Properties predicted by machine learning

Formula; Symmetry; Theory; Interband part of Im ε(ω) at a photon energy of 1 eV
tetragonal Sr₂Ag₃GaAl₄; P4̄m2, No. 115; ML-r²SCAN; 26
YZn2Si2; I4/mmm; ML-r²SCAN; 28